Estimates for ideal, clean interfaces

compound & method & remark & result \\
\hline
hexagonal Ni$_{3}$N(11$\bar{2}$1) grown on orthorhombic Ag$_{3}$Sn(021) & ML-predicted r2SCAN+rVV10 & - & work of separation (WoS) 2.43 J/m2 \\
cubic YPd$_{3}$(111) grown on hexagonal MoSe$_{2}$(0001) & ML-predicted r2SCAN+rVV10 & this method failed a lab check: work of separation & work of separation (WoS) 1.28 J/m2 \\
I4/mcm Hf2Ge(101) on Pnnm RuAs2(010) & ML-predicted r2SCAN+rVV10 & this method failed a lab check: work of separation & work of separation (WoS) 2.73 J/m2 \\
antiperovskite Ti$_{3}$InN(100) grown on cation-ordered rock-salt Li$_{3}$NbO$_{4}$(100) & ML-predicted r2SCAN+rVV10 & this method failed a lab check: work of separation & work of separation (WoS) 2.73 J/m2 \\
β-Mo$_{2}$N(001) grown on hexagonal SrAs(10$\bar{1}$0) & ML-predicted r2SCAN+rVV10 & this method failed a lab check: work of separation & work of separation (WoS) 1.8 J/m2 \\
Re(0001)/SrMoO$_{4}$(001) & ML-predicted r2SCAN+rVV10 & this method failed a lab check: a work of adhesion's change between two substrates & interfacial cleavage energy 0.9 J/m2 \\
δ-ZnCl$_{2}$(100) grown on rhombohedral LaCuO$_{2}$(01$\bar{1}$2) & ML-predicted r2SCAN+rVV10 & - & work of separation (WoS) 1.08 J/m2 \\
trigonal Ta$_{2}$C(0001) grown on hexagonal MoTe$_{2}$(0001) & ML-predicted r2SCAN+rVV10 & this method failed a lab check: work of separation & work of separation (WoS) 1.74 J/m2 \\
tetragonal Ti$_{5}$Te$_{4}$(100) grown on cubic LuMg(110) & ML-predicted r2SCAN+rVV10 & - & work of separation (WoS) 1.23 J/m2 \\
Fm-3m Ir(110) on C2/c SrGa4O7(110) & ML-predicted r2SCAN+rVV10 & this method failed a lab check: work of separation & work of separation (WoS) 1.9 J/m2 \\
monoclinic Nb$_{2}$Se$_{3}$(10$\bar{1}$) grown on cubic LaSn$_{3}$(100) & ML-predicted r2SCAN+rVV10 & - & work of separation (WoS) 1.19 J/m2 \\
I4/mmm TiAl3(001) on Fm-3m Cs2TeBr6(100) & ML-predicted r2SCAN+rVV10 & this method failed a lab check: work of separation & work of separation (WoS) 0.42 J/m2 \\
hexagonal Sr(10$\bar{1}$0) grown on hexagonal Tb(10$\bar{1}$0) & ML-predicted r2SCAN+rVV10 & - & work of separation (WoS) 1.12 J/m2 \\
orthorhombic IrSi(010) grown on tetragonal Fe$_{2}$B(101) & ML-predicted r2SCAN+rVV10 & - & work of separation (WoS) 3.82 J/m2 \\
tetragonal CoPt(100) grown on tetragonal Tb$_{2}$O$_{2}$Te(102) & ML-predicted r2SCAN+rVV10 & this method failed a lab check: work of separation & work of separation (WoS) 2.09 J/m2 \\
orthorhombic PtO$_{2}$(010) grown on trigonal La$_{2}$O$_{2}$S(01$\bar{1}$1) & ML-predicted r2SCAN+rVV10 & - & work of separation (WoS) 0.93 J/m2 \\
fcc Co(111) grown on hexagonal WC(10$\bar{1}$1) & ML-predicted r2SCAN+rVV10 & - & work of separation (WoS) 4.59 J/m2 \\
Pt(001)/OsB$_{2}$(110) & ML-predicted r2SCAN+rVV10 & this method has passed no lab check, and failed one on pairs that react & interfacial cleavage energy 4.46 J/m2 \\
tetragonal Ni$_{2}$B(101) grown on hexagonal Co(0001) & ML-predicted r2SCAN+rVV10 & - & work of separation (WoS) 4.22 J/m2 \\
C15 NdMg$_{2}$(110) grown on rhombohedral NiCl$_{2}$(0001) & ML-predicted r2SCAN+rVV10 & this method failed a lab check: work of separation & work of separation (WoS) 0.86 J/m2 \\
bcc W(110) grown on hexagonal Ho(10$\bar{1}$0) & ML-predicted r2SCAN+rVV10 & - & work of separation (WoS) 3.56 J/m2 \\
monoclinic Nb$_{2}$Se$_{3}$(10$\bar{1}$) grown on bcc V(110) & ML-predicted r2SCAN+rVV10 & - & work of separation (WoS) 2.6 J/m2 \\
bcc Cs(110) grown on spinel ZnRh$_{2}$O$_{4}$(110) & ML-predicted r2SCAN+rVV10 & this method failed a lab check: work of separation & work of separation (WoS) 1.64 J/m2 \\
L12 ScRh$_{3}$(100) grown on rutile IrO$_{2}$(110) & ML-predicted r2SCAN+rVV10 & - & work of separation (WoS) 3.89 J/m2 \\
Pnma Co2Si(101) on Fd-3m C(110) & ML-predicted r2SCAN+rVV10 & this method failed a lab check: work of separation & work of separation (WoS) 4.87 J/m2 \\
Fm-3m SrF2(110) on P42/mnm Bi2MgO6(110) & ML-predicted r2SCAN+rVV10 & - & work of separation (WoS) 0.81 J/m2 \\
Fm-3m NbC(100) on R-3m HgIn(01-12) & ML-predicted r2SCAN+rVV10 & - & work of separation (WoS) 1.13 J/m2 \\
Al(001) on B-ended MgB2(0001) (aluminium diboride structure) & ML-predicted r2SCAN+rVV10 & this method has passed no lab check, and failed one on pairs that react & interfacial cleavage energy 4.03 J/m2 \\
Sn(100) on LiGaO2(010) (β-NaFeO2 structure) & ML-predicted r2SCAN+rVV10 & this method failed a lab check: a work of adhesion's change between two substrates & interfacial cleavage energy 0.86 J/m2 \\
rhombohedral NiCl$_{2}$(0001) grown on orthorhombic BaGeO$_{3}$(001) & ML-predicted r2SCAN+rVV10 & - & work of separation (WoS) 0.31 J/m2 \\
NiAl(110)/BaSO$_{4}$(100) & ML-predicted r2SCAN+rVV10 & this method failed a lab check: a work of adhesion's change between two substrates & interfacial cleavage energy 0.49 J/m2 \\
CuPd(110) on Sn-ended SrSnO3(010) (orthorhombic perovskite structure) & ML-predicted r2SCAN+rVV10 & this method failed a lab check: a work of adhesion's change between two substrates & interfacial cleavage energy 1.76 J/m2 \\